Surrogate-model predictions

Compound & Method & Remark & Work of separation per unit area [J m-2] \\
\hline
MgAu(111) [Pm$\bar{3}$m]/BaNb$_{2}$O$_{6}$(021) [C222$_{1}$] interface & ML-r²SCAN+rVV10 & this method failed a lab check: work of separation & 0.97 \\
Pnma SrRuO3(010) on P4/nmm WO3(001) & ML-r²SCAN+rVV10 & this method failed a lab check: work of separation & 1.17 \\
I4/mmm TiH2(101) on P63/mmc InSe(0001) & ML-r²SCAN+rVV10 & this method failed a lab check: work of separation & 0.3 \\
BeSiN$_{2}$(100) [Pna2$_{1}$]/AlNbO$_{4}$(20$\bar{1}$) [C2/m] interface & ML-r²SCAN+rVV10 & - & 1.06 \\